crystal & symmetry & case & theory & remark & result \\
\hline
Na3Ac2YO6 & C2/m & - & ML-HSE06 & - & estimated bandgap 4.81 eV \\
Cs2MgCl4 & Cccm, #66 & - & ML-r2SCAN & - & hole eff. mass 4.2 m_0 \\
Ag3BiTe3 & P21/c, #14 & - & ML-r2SCAN & - & static dielectric constant κ 38.4 \\
R-3m copper aluminum oxide (01-12) covered by Pm-3m ZrRu (100) & - & - & ML-r2SCAN+rVV10 with HSE06 band edges & this method failed a lab check & n-type SBH 1.36 eV \\
Sr3CaLa8Th4N16 & I4/mmm, #139 & - & ML-r2SCAN & without LO-TO splitting & maximum zone-center phonon frequency (no LO-TO splitting) 524 cm⁻¹ \\
Sr3ZnO4 & Cmmm, #65 & - & ML-r2SCAN & - & conduction-band effective mass 0.37 m_0 \\
Ag & Fm-3m & dilute Si solute & ML-r2SCAN & - & solution energy E_sol (elemental solute reference) 0.88 eV \\
Hf0.72Sr0.28O1.594N0.084 glass & - & - & ML-r2SCAN & a learned potential made the glass & static relative permittivity 16.8 \\
iridium (111)/cobalt monosilicide (110) stack & - & - & ML-r2SCAN+rVV10 & this method failed a lab check & work of separation W_sep 4.12 J/m2 \\
CrSn2F6 & C2/c & - & ML-r2SCAN+U and HSE06 & - & static dielectric constant κ 11.9 \\
Ba0.5Pb0.5HfO3/bismuth scandate heterostructure, strained to BaTiO3 (001) & - & - & an ML model of a dielectric-dependent hybrid with spin–orbit coupling & this method failed a lab check & conduction band offset of the second layer with respect to the first layer -0.04 eV \\
Cs2USe3 & C2/m, #12 & (100) surface & ML-r2SCAN+rVV10 & - & ionisation energy 2.16 eV \\
Y8PtO4 & F-43m, #216 & - & ML-r2SCAN & without LO-TO splitting & maximum zone-center phonon frequency (no LO-TO splitting) 414 cm⁻¹ \\
NaMgBTe3 & Pnma, #62 & - & ML-HSEsol & without LO-TO splitting & maximum zone-center phonon frequency (no LO-TO splitting) 685 cm⁻¹ \\
iron (100)/1L-PdSe2 junction & - & - & ML-r2SCAN+rVV10 & - & work per unit area to rigidly separate the interface 4.37 J/m2 \\
Y2CoAl8 & P4/mmm, #123 & - & ML-r2SCAN & - & ρ(300 K) 14.4 micro-ohm cm \\
amorphous Si0.9Mg0.1O1.9 on Ge & - & - & ML-r2SCAN with hybrid band edges & a learned potential made the glass; this method failed a lab check & conduction-edge offset (insulator relative to the semiconductor) 4.27 eV \\
BiSi2GaS6 & Pm, #6 & - & ML-r2SCAN & - & estimated bandgap 2.02 eV \\
CdIn2GeN4 & Pmn21 & (010) surface & ML-r2SCAN & - & ionisation energy 5.16 eV \\
Lu2Fe12P7 & P-6 & - & ML-r2SCAN & without LO-TO splitting & maximum zone-center phonon frequency (no LO-TO splitting) 450 cm⁻¹ \\
monolayer MoSSe (S side down) on Al(111) & - & - & ML-r2SCAN+rVV10 with HSE06 band edges & this method failed a lab check & n-type SBH 0.28 eV \\
Ta2Al2MoS2O16 & Pna21, #33 & - & ML-r2SCAN+U & - & hole eff. mass 10.5 m_0 \\
Pmn21 Cu2CdSiS4 (110) covered by P42/n Zr3Ge (100) & - & - & ML-r2SCAN+rVV10 with HSE06 band edges & this method failed a lab check & n-type SBH 0.95 eV \\
ScMnSbO & P4/nmm, #129 & (110) surface, from the bulk band edges & ML-HSE06 & - & ionisation energy 4.27 eV \\